# A fitted model's guesses

- Ce$_{3}$Y$_{3}$LuInO$_{12}$ [P2$_{1}$/c]: ML-DFT (r2SCAN) (remark: without LO-TO splitting) highest-frequency Γ mode without LO–TO splitting 627 1/cm
- MgIrSi$_{2}$ [Cmcm]: ML-DFT (r2SCAN) modulus of rigidity 63 GPa
- C6H6KRbO7 [P-1]: ML-r²SCAN+rVV10 electron effective mass m* 6 mₑ
- (Y$_{0.51}$La$_{0.49}$)$_{2}$O$_{3}$ glass: ML-r²SCAN with HSE06's shift (remark: a learned potential made the glass; this method failed a lab check) estimated Tauc gap 5.1 eV